Compound, Space group, System, Theory, Remark, Result
film of HfTe2(0001) [P-3m1] on InSe(0001) [R3m], -, -, ML-r²SCAN+rVV10 with HSE06 band edges, this method failed a lab check, n-type barrier height 0.3 eV
NaLi2(SiO4)2(OH)2, C2/m, -, ML-r²SCAN and HSE06, -, static dielectric constant 5.9
C7H4O2SZn, C2/c, -, ML-r2SCAN, -, G 6 GPa
SrGe(PO4)2, C2/m, "Sr vacancy, in the growth that favours it most", ML-r²SCAN with HSE06 band edges, further charges may be stable, E_form (EF at midgap) 0.2 eV